C4H12O6P2 (P-1) by ML-r²SCAN → ε∞ 2.37
O3RuSr (P21/m, monoclinic) by ML-r²SCAN and HSE06 → ε∞ 4.92
CaC4O4 (I41/amd) by ML-r²SCAN → ε∞ 2.84
CuO7Sc4 (C2/m, monoclinic) by ML-HSE06 → ε∞ 4.32